Surrogate-model predictions for known or invented materials

With ML-DFT (r2SCAN), we obtain for the AlAs (110)/RuO2 interface an areal energy density of the interface of -4.66 J m⁻². Calculations on Pd5B2 on InAlAs2(001) with ML-DFT (r2SCAN) yield an areal energy density of the interface of 0.54 J m⁻².